Approximate values: calculated results with some random noise added.

The approximate r²SCAN data give the ε(0/-2) − Ev for Si on Hf's site next to Sr on Hf's site in HfO2 (Pca21) (remark: the host may rearrange around Si_Hf–Sr_Hf(0)) as 0.8 eV.
Evaluating the ε(0/-1) − Ev for a nearest-neighbor Vac_O–Vac_O pair in hexagonal La2O3 (#164) with approximate HSE gives 4.61 eV.
If you need the unrelaxed work of separation W_sep for monolayer SnS on Ta(110) (remark: the sheet didn't stay whole), approximate r2SCAN+rVV10 gives 5.05 J/m2.
The entry for the orthorhombic disilicon dinitride oxide (110)/cubic zinc sulfide (110) interface records the approximate r2SCAN+rVV10 with HSE06 band edges barrier height for electrons going from ZnS to Si2N2O as 3.00 eV.
The approximate HSE number for the Ec − ε(+3/+2) of a nearest-neighbor Y_Hf–C_O pair in monoclinic HfO2 (#14) is 2.78 eV.
